Estimates, from a fitted model

ML-estimated high-frequency dielectric constant
ScTmO3 [Pnma, No. 62] = 4.13
PSbOSe2 = 7.6
Y6S4BrN3 = 5.5
LiDySF2 = 3.72
CsHSe [I4/m] = 3.46
SO = 3.18
Ba4Ti3O10 = 4.71
GeC (germanium carbide) = 7.3